Cr(110) deposited on ScN(001)
functional: ML-r²SCAN+rVV10 with HSE06 band edges
electron barrier height: -0.37 eV